Estimated by a model fitted to DFT

| formula | method | remark | interfacial work of separation [J/m2] |
|---|---|---|---|
| Pm-3m LaZn(100) on F-43m BeS(110) | surrogate r²SCAN+rVV10 | this method failed a lab check: work of separation | 1.04 |
| Cmcm Zr₃AlN(001) on a P-4m2 InGaAs₂(112) [zincblende (110)] substrate | surrogate r²SCAN+rVV10 | this method failed a lab check: work of separation | 2.03 |
| P6₃/mcm Ti₅Si₃(10-10) on a P-4m2 InGaSb₂(100) [zincblende (110)] substrate | surrogate r²SCAN+rVV10 | this method failed a lab check: work of separation | 2.3 |
| Fm-3m Th(111) on an I4/m Zr₅Te₄(110) substrate | surrogate r²SCAN+rVV10 | - | 1.57 |
| Pnma PdSi(101) on a P6₃/mmc Hf(10-10) substrate | surrogate r²SCAN+rVV10 | - | 3.62 |
| R32 Ni₃Se₂(01-12) on a P2₁3 CoSi(110) substrate | surrogate r²SCAN+rVV10 | - | 2.08 |
| Pnma TiB(101) on a R-3m LaCuO₂(01-12) substrate | surrogate r²SCAN+rVV10 | this method failed a lab check: work of separation | 2.4 |
| Pnnm CuSe₂(010) on a Fm-3m ThGe(100) substrate | surrogate r²SCAN+rVV10 | - | 1.61 |
| Cmcm CsCuO(010) on a Pnma SrCaSi(100) substrate | surrogate r²SCAN+rVV10 | - | 0.88 |
| Fm-3m CaS(100) on R-3m RbSmS2(10-11) | surrogate r²SCAN+rVV10 | - | 0.34 |
| P6₃/mmc CuScO₂(11-22) on a P4/nmm SrHCl(001) substrate | surrogate r²SCAN+rVV10 | - | 1.04 |
| La(001) on MoSi₂(101) | surrogate r²SCAN+rVV10 | this method has passed no lab check, and failed one on pairs that react | 2.99 |
| Fm-3m Au(100) on F-43m VFeSb(100) | surrogate r²SCAN+rVV10 | this method failed a lab check: work of separation | 2.67 |
| I4/mmm WSi₂(001) on a P4₂/mnm FeF₂(001) substrate | surrogate r²SCAN+rVV10 | this method failed a lab check: work of separation | 1.6 |
| I4/mmm WSi₂(001) on a F-43m InSb(110) substrate | surrogate r²SCAN+rVV10 | this method failed a lab check: work of separation | 1.34 |
| Fm-3m Ir(100) on Pnma ThS2(100) | surrogate r²SCAN+rVV10 | this method failed a lab check: work of separation | 2.42 |
| P6₃/mmc Re(10-10) on a P4/mmm MnPt(110) substrate | surrogate r²SCAN+rVV10 | - | 4.2 |
| Cmmm Nb₅B₆(010) on a F-43m CdTe(111)B substrate | surrogate r²SCAN+rVV10 | this method failed a lab check: work of separation | 2.39 |
| Pnnm Pd2B(101) on P-3m1 Ni2In3(10-10) | surrogate r²SCAN+rVV10 | - | 2.69 |
| Pm-3m BaNbO₃(110) on a P-3m1 Ti₂O(10-10) substrate | surrogate r²SCAN+rVV10 | - | 2.8 |
| I4₁md TaP(001) on a Pmc2₁ AlGaN₂(100) [wurtzite (11-20)] substrate | surrogate r²SCAN+rVV10 | this method failed a lab check: work of separation | 3.43 |
| Pm-3m HoHg(110) on an Im-3m Cs(100) substrate | surrogate r²SCAN+rVV10 | - | 0.65 |
| Cmcm Fe3Al2Si4(010) on Fd-3m Bi2Ru2O7(110) | surrogate r²SCAN+rVV10 | - | 3.91 |
| P-6m2 WN(0001) on an Ibam SiSe₂(010) substrate | surrogate r²SCAN+rVV10 | this method failed a lab check: work of separation | 1.68 |